Estimates, from a fitted model

Table. ML-estimated enthalpy of formation [eV/atom].
La4NiP is -0.70
Na₂Ti₂Se₅ is -1.3
CsIO₂ is -1.1
ZnTiSe₃ is -1.0
NaYSe₂ is -1.9
ZrCu2 is -0.17
Eu₄Al₂₃Ni₆ is -0.48
CeSn₂ (space group Fd3̄m) is -0.67